Q: What does ML-r2SCAN with HSE06 band edges give for Ti-site vanadium in BaZn2Ti2O7 (space group P21) (in the growth that favours it most) (remark: further charges may be stable)?
A: The energy of formation for net charge +1 with the electron chemical potential at the VBM is -2.57 eV.

Q: What does ML-r2SCAN+rVV10 with HSE06 band edges give for Se-site F in HfSe2 (hafnium diselenide) (space group P-3m1) (in the growth that favours it most) (remark: further charges may be stable)?
A: The energy of formation for net charge +1 with the electron chemical potential at the VBM is -0.03 eV.

Task: estimate the ML-r2SCAN+rVV10 with HSE06 band edges result for Si on Al's site in GaAl2Sb3 (space group Cc) (in the growth that favours it most) (remark: further charges may be stable).
Answer: energy of formation for net charge +1 with the electron chemical potential at the VBM 0.11 eV

Q: What does ML-r2SCAN+rVV10 with HSE06 band edges give for an As vacancy in Ga2AsP (space group R3m) (in the growth that favours it most) (remark: further charges may be stable)?
A: The energy of formation for net charge +1 with the electron chemical potential at the VBM is 2.07 eV.

Task: estimate the ML-r2SCAN with HSE06 band edges result for a H interstitial defect in Bi2O2(SO4) (space group C2/c) (in the growth that favours it most) (remark: further charges may be stable).
Answer: energy of formation for net charge +1 with the electron chemical potential at the VBM -1.34 eV

Q: What does ML-r2SCAN with HSE06 band edges give for a H interstitial defect in MgSe (magnesium selenide) (space group Fm-3m) (in the growth that favours it most) (remark: further charges may be stable)?
A: The energy of formation for net charge +1 with the electron chemical potential at the VBM is 0.82 eV.

Q: What does ML-r2SCAN with HSE06 band edges give for an O interstitial in Ra5Sc6O14 (space group P21/c) (in the growth that favours it most) (remark: further charges may be stable)?
A: The energy of formation for net charge +1 with the electron chemical potential at the VBM is 1.04 eV.

Task: estimate the ML-r2SCAN+rVV10 with HSE06 band edges result for Sn-site Ca in CdSnAsP (space group I212121) (in the growth that favours it most) (remark: further charges may be stable).
Answer: energy of formation for net charge +1 with the electron chemical potential at the VBM 2.91 eV

Task: estimate the ML-r2SCAN with HSE06 band edges result for a N interstitial in YZn3GaN4 (space group P63mc) (in the growth that favours it most) (remark: further charges may be stable).
Answer: energy of formation for net charge +1 with the electron chemical potential at the VBM 2.68 eV

Q: What does ML-r2SCAN with HSE06 band edges give for Ag on Ni's site in AgNiSbSe3 (space group P212121) (in the growth that favours it most) (remark: further charges may be stable)?
A: The energy of formation for net charge +1 with the electron chemical potential at the VBM is 0.01 eV.

Task: estimate the ML-r2SCAN with HSE06 band edges result for a H interstitial defect in InAl3O6 (space group P-1) (in the growth that favours it most) (remark: further charges may be stable).
Answer: energy of formation for net charge +1 with the electron chemical potential at the VBM -1.95 eV

Task: estimate the ML-r2SCAN with HSE06 band edges result for Al-site Si in Al5P3S3 (space group Pmm2) (in the growth that favours it most) (remark: further charges may be stable).
Answer: energy of formation for net charge +1 with the electron chemical potential at the VBM -0.84 eV

Q: What does ML-r2SCAN with HSE06 band edges give for S-site N in LiInS2 (lithium thioindate) (space group I-42d) (in the growth that favours it most) (remark: further charges may be stable)?
A: The energy of formation for net charge +1 with the electron chemical potential at the VBM is 2.81 eV.

Q: What does ML-r2SCAN with HSE06 band edges give for S on the Ag site in Ba2Ag8S7 (space group Pm) (in the growth that favours it most) (remark: further charges may be stable)?
A: The energy of formation for net charge +1 with the electron chemical potential at the VBM is 0.92 eV.

Q: What does ML-r2SCAN with HSE06 band edges give for Ge-site As in Cu2ZnGeSe4 (copper zinc germanium selenide) (space group I-42m) (in the growth that favours it most) (remark: further charges may be stable)?
A: The energy of formation for net charge +1 with the electron chemical potential at the VBM is 0.73 eV.

Task: estimate the ML-r2SCAN with HSE06 band edges result for a F vacancy in CaHSF (space group P4/nmm) (in the growth that favours it most) (remark: further charges may be stable).
Answer: energy of formation for net charge +1 with the electron chemical potential at the VBM -1.31 eV